Surrogate-model predictions

| compound | space group | system | theory | remark | position of the -2/-3 level above the VBM [eV] |
|---|---|---|---|---|---|
| HfO2 | Pca21 | nearest-neighbor pair of K on the Hf site and C in place of one O atom | ML-estimated HSE06 | shallow levels aren't counted | 3.82 |